orthorhombic rubidium manganese chloride (Rb4MnCl6) (space group No. 25) / ML-r2SCAN+U+rVV10 shifted to the HSE06 gap / direct absorption coefficient at 589 nm 0 per μm
Ca2Th4P5 (space group R-3m) / ML-r²SCAN / mean phonon frequency 173 cm-1
cubic cesium thallium indium chloride (Cs2TlInCl6) (space group No. 225), T = 300 K / ML-r2SCAN+U+rVV10 / τ_median of heat-conducting phonons 1.5 ps
tetragonal samarium indium silver oxide (Sm2InAgO) (space group No. 123) / ML-r²SCAN / stiffness matrix element C44 40 GPa
rhombohedral indium fluoride (InF3) (space group No. 167), T = 300 K / ML-r²SCAN / Wigner coherence term as a percentage of total κL 7
Si2As2O7 (space group C2) / ML-r²SCAN / density 3.2 g cm⁻³
orthorhombic barium chromium nickel oxide (Ba9Cr2Ni6O20) (space group No. 71) / ML-r2SCAN+U / longitudinal sound velocity 5.3 km/s
triclinic SrLaBeNbCdO7 (space group No. 1) / ML-r²SCAN / zero-point energy 63 meV atom⁻¹